Estimated by a model fitted to DFT

Crystal  System  Theory  Result
rhombohedral LaAlO3  V_O defect paired with B at a site normally held by Al at nearest-neighbour distance  ML-HSE06  binding energy with the Fermi level at the conduction band's bottom 0.18 eV
wurtzite GaN  nearest-neighbor pair of the N vacancy and a Br atom occupying a N site  ML-predicted HSE06  complex binding energy, Br_N(+2) + v_N(0) → Br_N–v_N(+2) 0.71 eV